# Machine-learning estimates for materials that may not exist

formula & symmetry & method & remark & predicted E_g [eV] \\
\hline
DyZr₃N₂ & I4/mmm & ML-DFT-r2SCAN & 4f levels left out & 0.00 \\
Mn₂V₂CrGaSn₂Se₁₂ & I4̄m2 & ML-DFT-PBEsol & - & 0.00 \\
Y2NiSi3 & Fmmm & ML-DFT-r2SCAN & - & 0.00 \\
Co8Cu5Se2 & Cmmm & ML-DFT-r2SCAN & - & 0.00 \\